ML estimates for real and hypothetical materials (not simulated directly):

With ML-DFT (r2SCAN), we obtain for YFeO3 in P-1 an electronic contribution to the dielectric constant of 4.90.
Calculations on MgMn4CdF12 in P42/mnm, no. 136 with ML-r2SCAN+U and HSE06 yield an ε_s of 7.2.